At the ML-r²SCAN+rVV10 level, amorphous S-Si-Ge-Se (32 at.% Si, 24 at.% Ge and 11 at.% Se, balance S) (remark: a learned potential made the glass) shows a per-atom formation energy of -0.23 eV/atom.
At the ML-r²SCAN+rVV10 level, amorphous Hf37Al36Zn27 oxynitride with 11% N (remark: a learned potential made the glass) shows a per-atom formation energy of -2.87 eV/atom.
At the ML-r²SCAN+rVV10 level, amorphous Te-Se-Ge (35 at.% Se and 28 at.% Ge, balance Te) (remark: a learned potential made the glass) shows a per-atom formation energy of -0.06 eV/atom.
At the ML-r²SCAN+rVV10 level, amorphous Zn94B6 oxide (remark: a learned potential made the glass) shows a per-atom formation energy of -1.60 eV/atom.
At the ML-r²SCAN+rVV10 level, amorphous indium germanium hafnium oxide (In0.55Ge0.26Hf0.19O1.725) (remark: a learned potential made the glass) shows a per-atom formation energy of -2.17 eV/atom.
At the ML-r²SCAN+rVV10 level, amorphous Ge57In25Ti18 oxide (remark: a learned potential made the glass) shows a per-atom formation energy of -2.01 eV/atom.
According to ML-r2SCAN meta-GGA, amorphous W-Mo (17 at.% Mo, balance W) (remark: a learned potential made the glass) has a per-atom formation energy of 0.40 eV/atom.
At the ML-r²SCAN+rVV10 level, amorphous Sb38In17Se45 (remark: a learned potential made the glass) shows a per-atom formation energy of -0.23 eV/atom.
At the ML-r²SCAN+rVV10 level, amorphous La7Ge2Si (remark: a learned potential made the glass) shows a per-atom formation energy of -0.46 eV/atom.
According to ML-r²SCAN+rVV10, amorphous In20Se33Te47 (remark: a learned potential made the glass) has a per-atom formation energy of -0.19 eV/atom.
According to ML-r²SCAN+rVV10, amorphous titanium hafnium lanthanum oxide (Ti0.48Hf0.34La0.18O1.91) (remark: a learned potential made the glass) has a per-atom formation energy of -3.57 eV/atom.
According to ML-r²SCAN+rVV10, amorphous As-Te-Sn (28 at.% Te and 27 at.% Sn, balance As) (remark: a learned potential made the glass) has a per-atom formation energy of 0.03 eV/atom.